Within ML-r2SCAN+rVV10, the Na3YBa4 (100) surface in Cc is found to have a surface energy per unit area of 0.33 J/m2.
Within ML-r2SCAN+rVV10, without spin-orbit coupling, over all directions, diarsenic trisulfide in I213 is found to have a CBM effective mass of 1.62 m₀.